Rough figures, taken from calculations and perturbed at random

compound; symmetry; system; theory; remark; result
α-Al2O3; R-3c; C_Al-Zn_Al pair; approximate HSE06; -; fixed-charge binding energy (q = -1) 0.33 eV
wurtzite GaN; -; complex of substitutional germanium on the gallium sublattice and germanium substituting for gallium; approximate HSE06; -; binding energy at E_F = the conduction band's bottom -0.94 eV
ZB InP; -; Cd on the In site next to Zn in place of one In atom; approximate HSE06; -; charge-conserving binding energy for Cd_In(-1) + Zn_In(-1) → Cd_In–Zn_In(-2) -0.11 eV
4H-SiC; -; complex of B on the C site and substitutional Si on the C sublattice; approximate HSE06; -; ε(+1/0) − E_V 0.97 eV
La2O3; P-3m1; K migration by the interstitial mechanism, hexagonal, charge +1; approximate HSE06; -; migration enthalpy (within the (0 0 1) plane) 0.45 eV
GaSb; -; Br_int(+1), zinc-blende; approximate r2SCAN; The final single points moved r2SCAN's barrier by -0.14 eV, so it depends on the k-points, or on which electronic state a run finds; energy barrier for diffusion (excluding formation) (in all three dimensions) 0.51 eV
Hf0.5Zr0.5O2 in hafnia's polar orthorhombic form, with Hf and Zr in alternate (001) planes; -; nearest-neighbour pair of Sc at a site normally held by Hf and W at a site normally held by Hf; approximate HSE06; -; +1/0 ionization level above the VBM 3.21 eV
HfO2; Pca21; nearest-neighbor pair of tantalum substituting for hafnium and silicon substituting for hafnium; approximate HSE06; -; transition level for +2/+1 relative to the VBM 0.5 eV
h-BN; P63/mmc; nearest-neighbor pair of N replacing a B atom and Mg replacing a B atom; approximate HSE06; "Mg_B–N_B(-2) has rearranged away from the named sites; some electrons of Mg_B–N_B(-2) may be the host's own; the host may rearrange around Mg_B–N_B(-2)"; transition level below conduction band (-1/-2) 0.49 eV
quartz-type GeO2; -; vacant O site; approximate HSE06; at or just beyond a band edge in HSE06; 0/-1 ionization level above the VBM 6.27 eV
bixbyite Sc2O3; -; complex of Al replacing a Sc atom and the O vacancy; approximate HSE06; -; complex binding energy for total charge +1 0.07 eV
β-Ga2O3; -; nearest-neighbor pair of a Mg_Ga substitution and hafnium replacing a gallium atom; approximate HSE06; -; binding energy, neutral complex from neutral partners 4.19 eV
wurtzite AlN; -; Zn atom occupying an Al site beside a Zn_Al substitution; approximate HSE06; -; stabilization energy of the pair in Zn_Al(0) + Zn_Al(0) → Zn_Al–Zn_Al(0) 0.81 eV
LaAlO3; R-3c; Fe_int, q = 0, rhombohedral; approximate r2SCAN; "At the highest saddle the closed shell isn't the lowest electronic state; If the spin changes on the way, to 2 unpaired electrons, the barrier in r2SCAN could be as low as 1.96 eV; If the spin changes on the way, to 2 unpaired electrons, the barrier in HSE06 could be as low as 1.80 eV"; migration barrier (in all three dimensions) 2.34 eV
silicon; -; As_Si-Te_Si pair; approximate HSE06; -; binding energy (positive if they attract) (Fermi level at mid-gap) 0.13 eV
hafnon, HfSiO4; -; first-neighbour pair formed by La substituting for Hf and the Ti-on-Hf substitution; approximate HSE06; -; 0/-1 charge-state transition energy above the VBM 1.06 eV
In2O3; -; +1 state of interstitially diffusing Li, bixbyite; approximate r2SCAN; -; migration enthalpy (in all three dimensions) 0.99 eV
B3 AlAs; -; Si occupying one Al site as a nearest neighbour of H at an interstitial site; approximate HSE06; -; binding energy (positive if they attract) (Fermi level at the conduction band's bottom) 0.53 eV
SiGe, ordered as zinc blende (the real alloy is random); -; P_Si-Sb_Si pair; approximate HSE06; P_Si(+1) can rearrange into a lower defect; binding energy with pair and constituents neutral -0.01 eV
cubic BAs; -; nearest-neighbor pair of a C_As substitution and an As_B substitution; approximate HSE06; "As_B–C_As(0) can rearrange into a lower defect; As_B–C_As can rearrange into a lower defect"; transition level above valence band (0/-1) 1.84 eV
tetragonal SrTiO3; -; nearest-neighbor pair of fluorine on the oxygen site and a F_O substitution; approximate HSE06; "sensitive to the host's soft mode; the perfect host can distort, which the reference lacks"; neutral binding energy -0.32 eV
zinc-blende ZnS; -; Al_Zn-H_i complex; approximate HSE06; -; E(+2/0) − E_VBM 1.49 eV
crystalline InGaZnO4, with Ga and Zn ordered in rows; -; complex of magnesium at a zinc site and an oxygen atom at an interstitial site; approximate HSE06; -; binding energy of the pair in charge state -2 0.25 eV
cubic Y2O3; Ia-3; N on the O sublattice and Ca at a site normally held by Y side by side; approximate HSE06; -; +1/-1 thermodynamic level below the CBM 3.56 eV